Machine-learning estimates, not calculations

[ML-estimated r²SCAN+rVV10] 1T-PtTe₂(0001) on top of trigonal Ge₂Sb₂Te₅(0001) (remark: this method failed a lab check: work of separation): work of interfacial separation = 0.43 J/m^2
[ML-estimated r²SCAN+rVV10] fcc Rh(111) on top of monoclinic CuAl(001): work of interfacial separation = 4.31 J/m^2